Output of a DFT surrogate for real and hypothetical materials:

ML-r²SCAN+rVV10 run on Fm-3m Al(100) on Fm-3m NdSe(100) (remark: this method failed a lab check) finished: work of separation = 1.3 J/m²
ML-r²SCAN+rVV10 run on α-Ga(111) deposited on C49 ZrSi2(021), coincidence cell 2 (remark: this method failed a lab check) finished: work of separation = 1.9 J/m²
ML-r²SCAN+rVV10 run on rhombohedral Ti5Al2C3(0001) deposited on cubic SrO(100), coincidence cell 2 (remark: this method failed a lab check) finished: work of separation = 1.1 J/m²
ML-r²SCAN+rVV10 run on cubic GaP(110) deposited on orthorhombic AgCuS(100) (remark: this method failed a lab check) finished: work of separation = 0.9 J/m²
ML-r²SCAN+rVV10 run on orthorhombic Nb3B4(001) deposited on tetragonal SrHCl(001) (remark: this method failed a lab check) finished: work of separation = 0.7 J/m²
ML-r²SCAN+rVV10 run on cubic Ti2C(100) deposited on cubic Rb2TeCl6(100) (remark: this method failed a lab check) finished: work of separation = 0.8 J/m²
ML-r²SCAN+rVV10 run on Pm-3m Ni3Si(110) on P21/c BaO2H2(10-1) (remark: this method failed a lab check) finished: work of separation = 1.6 J/m²
ML-r²SCAN+rVV10 run on P42/mnm RuIn3(001) on Fm-3m Cu(110), fit 3 (remark: this method failed a lab check) finished: work of separation = 2.6 J/m²
ML-r²SCAN+rVV10 run on orthorhombic SrSnO3(001) deposited on chalcopyrite CuAlTe2(110) (remark: this method failed a lab check) finished: work of separation = 1.4 J/m²
ML-r²SCAN+rVV10 run on cubic Fe(110) deposited on hexagonal Zn(0001) (remark: this method failed a lab check) finished: work of separation = 2.9 J/m²
ML-r²SCAN+rVV10 run on orthorhombic Si2N2O(110) deposited on monoclinic Ni3Sn4(001) (remark: this method failed a lab check) finished: work of separation = 1.6 J/m²
ML-r²SCAN+rVV10 run on P4/mmm TaRu(110) on Cm AlGa3N4(010) [wurtzite (11-20)] (remark: this method failed a lab check) finished: work of separation = 3.1 J/m²
ML-r²SCAN+rVV10 run on fcc Au(111) deposited on tetragonal Bi2O2Te(112) (remark: this method failed a lab check) finished: work of separation = 1.0 J/m²
ML-r²SCAN+rVV10 run on half-Heusler ZrCoBi(110) deposited on zinc-blende BeTe(110) (remark: this method failed a lab check) finished: work of separation = 1.5 J/m²
ML-r²SCAN+rVV10 run on bcc W(111) deposited on hexagonal WSe2(0001) (remark: this method failed a lab check) finished: work of separation = 1.2 J/m²
ML-r²SCAN+rVV10 run on Pnma Co2Si(001) on P63/mmc MoS2(0001) (remark: this method failed a lab check) finished: work of separation = 1.0 J/m²